These calculated values have been blurred a little, so none is exact

wurtzite GaN, complex of Mn in place of one Ga atom and a vacancy on the Ga site
functional: approximate HSE06
binding energy (positive if they attract) (Mn_Ga(+1) + v_Ga(0) → Mn_Ga–v_Ga(+1)): 1.39 eV

monoclinic HfO2, C in place of one O atom next to Mg replacing a Hf atom
functional: approximate HSE06
binding energy associated with C_O(-2) + Mg_Hf(-2) → C_O–Mg_Hf(-4): -1.62 eV

4H-silicon carbide in P6₃mc, pair made of a silicon vacancy defect and silicon-site vanadium
functional: approximate hybrid DFT (HSE06)
remark: vanadium_Si–v_Si can rearrange into a lower defect; v_Si can rearrange into a lower defect
binding energy (energy released on pairing) for vanadium_Si⁰ + v_Si⁻¹ → (vanadium_Si-v_Si)⁻¹: 0.58 eV

m-ZrO2, one Ti atom in place of a host Zr atom directly beside Mg substituting for Zr
functional: approximate HSE06
energy gain upon Mg_Zr(0) + Ti_Zr(0) → Mg_Zr–Ti_Zr(0): 0.48 eV